Surrogate-model predictions

Task: estimate the surrogate HSE06 result for vanadium migration by the interstitial mechanism in HfO2 (P21/c) (monoclinic, charge +1).
Answer: migration barrier 2.91 eV

Q: What does ML-r2SCAN give for migration of interstitial As in La2O3 (P-3m1) (hexagonal, charge +5)?
A: The migration barrier is 1.65 eV.

Q: What does ML-r2SCAN give for Ga on the In site paired with a In vacancy in charge state -3 in In2O3 (Ia-3) (bixbyite)?
A: The migration barrier is 2.13 eV.

Task: estimate the ML-r2SCAN result for La_Si bound to a nearest-neighbour Si vacancy in NiSi (Pnma) (orthorhombic).
Answer: rate-limiting migration barrier 2.24 eV